film of InSe (0001) (P6<sub>3</sub>/mmc) on LaAlO<sub>3</sub> (01-12) (R-3c) by ML-r²SCAN+rVV10 with HSE06 band edges => VBM of InSe relative to LaAlO<sub>3</sub> 0.31 eV
film of BaHfN<sub>2</sub> (001) (P4/nmm) on ZnGeAs<sub>2</sub> (110) (I-42d) by ML-r²SCAN+rVV10 with HSE06 band edges => VBM of BaHfN<sub>2</sub> relative to ZnGeAs<sub>2</sub> 0.29 eV
film of Cs<sub>2</sub>O (0001) (R-3m) on YOF (0001) (R-3m) by ML-r²SCAN+rVV10 with HSE06 band edges => VBM of Cs<sub>2</sub>O relative to YOF 5.21 eV
film of SrCO<sub>3</sub> (001) (Pnma) on SrV<sub>2</sub>O<sub>6</sub> (001) (Pnma), lattice match 2 by ML-r²SCAN+rVV10 with HSE06 band edges => VBM of SrCO<sub>3</sub> relative to SrV<sub>2</sub>O<sub>6</sub> 0.53 eV
film of ScAl<sub>3</sub>C<sub>3</sub> (0001) (P6<sub>3</sub>/mmc) on CaCN<sub>2</sub> (11-20) (R-3m) by ML-r²SCAN+rVV10 with HSE06 band edges => VBM of ScAl<sub>3</sub>C<sub>3</sub> relative to CaCN<sub>2</sub> 2.95 eV
film of Ba<sub>2</sub>HfS<sub>4</sub> (001) (I4/mmm) on GaAs (110) (F-43m), lattice match 2 by ML-r²SCAN+rVV10 with HSE06 band edges => VBM of Ba<sub>2</sub>HfS<sub>4</sub> relative to GaAs -1.26 eV
film of CaCO<sub>3</sub> (10-14) (R-3c) on CuCrO<sub>2</sub> (1-102) (R-3m) by ML-r²SCAN+rVV10 with HSE06 band edges => VBM of CaCO<sub>3</sub> relative to CuCrO<sub>2</sub> -2.28 eV
film of KI (110) (Fm-3m) on PbTiO<sub>3</sub> (100) (P4mm) by ML-r²SCAN+rVV10 with HSE06 band edges => VBM of KI relative to PbTiO<sub>3</sub> 0.43 eV
film of BiPO<sub>4</sub> (10-10) (P3<sub>1</sub>21) on BAs (110) (F-43m) by ML-r²SCAN+rVV10 with HSE06 band edges => VBM of BiPO<sub>4</sub> relative to BAs -3.09 eV
film of GaN (110) (F-43m) on HfO<sub>2</sub> (111) (Fm-3m) by ML-r²SCAN+rVV10 with HSE06 band edges => VBM of GaN relative to HfO<sub>2</sub> 1.16 eV
film of Ag<sub>2</sub>BaSnS<sub>4</sub> (010) (I222) on BiTi (100) (P2<sub>1</sub>3) by ML-r²SCAN+rVV10 with HSE06 band edges => VBM of Ag<sub>2</sub>BaSnS<sub>4</sub> relative to BiTi -0.02 eV
P63mc GaN(10-10) on C2/c LuNbO4(010) by ML-r²SCAN+rVV10 with HSE06 band edges => VBM of GaN relative to LuNbO<sub>4</sub> 2.30 eV